Formula; Space group; Functional; Shear modulus of elasticity [GPa]
Ni2TiSi2O8; P-1; ML-r²SCAN+U; 75
Ca4GaFe3B4O16; P-1, No. 2; ML-r²SCAN+U; 65